{"formula": "SrHfSi4N7", "sg": "P63mc", "xc": "ML-DFT (r2SCAN)", "remark": "without LO-TO splitting", "highest zone-center phonon frequency [cm⁻¹]": 1037}
{"formula": "K2Nb3SbO11", "sg": "C2/c", "xc": "ML-DFT (r2SCAN)", "remark": "without LO-TO splitting", "highest zone-center phonon frequency [cm⁻¹]": 910}
{"formula": "La4CuO7", "sg": "C2/m", "xc": "ML-DFT (r2SCAN)", "remark": "without LO-TO splitting", "highest zone-center phonon frequency [cm⁻¹]": 575}
{"formula": "tetragonal Ti3Si2O10", "sg": "I-4", "xc": "ML-r2SCANh", "remark": "without LO-TO splitting", "highest zone-center phonon frequency [cm⁻¹]": 1019}
{"formula": "orthorhombic Ta2Pd3S8", "sg": "Pbam", "xc": "ML-PBE0", "remark": "without LO-TO splitting", "highest zone-center phonon frequency [cm⁻¹]": 405}
{"formula": "cubic Ba2RhTaO6", "sg": "Fm-3m", "xc": "ML-r2SCAN+U", "remark": "without LO-TO splitting", "highest zone-center phonon frequency [cm⁻¹]": 816}
{"formula": "orthorhombic Cs2KScAs2", "sg": "Ibam", "xc": "ML-r2SCAN+rVV10", "remark": "without LO-TO splitting", "highest zone-center phonon frequency [cm⁻¹]": 260}
{"formula": "cubic V12Co3Si3W3N", "sg": "Fd-3m", "xc": "ML-DFT (r2SCAN)", "remark": "without LO-TO splitting", "highest zone-center phonon frequency [cm⁻¹]": 527}